Within ML-DFT (r2SCAN), the (011) surface of Cs8Co2O7 (P21/c) is found to have a surface energy σ of 0.25 J/m^2.